* Zn2Ta2O7 (C2/c, No. 15), Ta-site Mo: ML-HSE06 (remark: further charges may be stable) (1+/0) CTL above the VBM 3.34 eV
* Lu3Si5 deposited on H-terminated diamond(100): ML-r2SCAN with HSE06 band edges (remark: this method failed a lab check) ΦBn 4.52 eV
* V3Pd deposited on Si(111), with interfacial Mo: ML-r2SCAN specific interfacial energy -0.02 J/m^2
* (01-12)-oriented Sc3CSe2 surface (P-3m1, No. 164): ML-RPBE H adsorption energy (RPBE) -0.34 eV
* Al (P6_3/mmc, No. 194), dilute limit of Zn doping: ML-r2SCAN solution energy relative to the elemental solute 0.27 eV
* TiRu deposited on c-BN(001): ML-r2SCAN specific interfacial energy 3.55 J/m^2
* non-crystalline Si20Y12Zn6.4Ca1.6O48N12: ML-r2SCAN+rVV10 (remark: a learned potential made the glass) E_form -2.74 eV atom⁻¹
* La3AlTe6 (P2_12_12, No. 18): ML-r2SCAN ε(0) 18.8
* TlNF (P2_1/c, No. 14): ML-r2SCAN+U (remark: without LO-TO splitting) highest Γ-point phonon frequency 2134 cm^-1
* Tm2MgTiO6 (P2_1/c, No. 14), H in an interstitial position, in the growth environment that most promotes this defect: ML-r2SCAN with HSE06 band edges (remark: further charges may be stable) ΔHf (EF = E_VBM + Eg/2) 0.75 eV
* Y5Si2As2 (Cmce), (110) surface: ML-r2SCAN+rVV10 specific surface energy 1.30 J/m^2
* IrZn2Sb (P-1): ML-r2SCAN+rVV10 predicted VBM–CBM gap 0.00 eV
* amorphous Ta84Ti16 oxide: ML-r2SCAN+rVV10 (remark: a learned potential made the glass) E_form -3.07 eV atom⁻¹
* Li5Cu6 (Immm, No. 71): ML-r2SCAN bulk modulus 59 GPa
* Fe2Mo3Si4 (Pnma, No. 62): ML-r2SCAN predicted VBM–CBM gap 0.00 eV
* Ga0.3125In0.6875As/Al0.5In0.5As heterostructure, strained to InP (001): ML-HSE06 + spin-orbit coupling (remark: this method failed a lab check) hole barrier from In0.6875Ga0.3125As into In0.5Al0.5As 0.32 eV
* CsRbNa2Li12Si4O16 (I4/m): ML-HSE06 clamped-ion dielectric permittivity ε(∞) 2.58
* a-SiO2/a-HfO2 interface with Tb–Sc oxide interlayer (cation ratio 75:25): ML-r2SCAN (remark: a learned potential made the glass; this method failed a lab check; the HfO2 is largely crystalline) ΔVT -0.359 V
* ZnSe/Hg0.125Cd0.8125Mg0.0625S0.9375Se0.0625 heterostructure, strained to InP (001): ML-HSE06 + spin-orbit coupling (remark: this method failed a lab check) hole barrier from ZnSe into Hg0.125Cd0.8125Mg0.0625S0.9375Se0.0625 0.59 eV
* GaSb0.4375As0.5625/Ga0.75Al0.25P heterostructure, strained to AlAs0.9375P0.0625 (001): ML-HSE06 + spin-orbit coupling (remark: this method failed a lab check) electron barrier from GaAs0.5625Sb0.4375 into Al0.25Ga0.75P -0.17 eV
* crystalline MoOsC2/a-ZrO2, with 4.5 O/nm² at the interface: ML-r2SCAN (remark: a learned potential made the glass; this method failed a lab check) eWF 4.41 eV
* YAlO3(001) covered by CuAu(101): ML-r2SCAN+rVV10 with HSE06 band edges ΦBn 3.84 eV
* KBa2ScSiO6 (P2_1/c, No. 14), T/K = 300: ML-r2SCAN isotope-pure lattice thermal conductivity (LTC) 1.50 W/m-K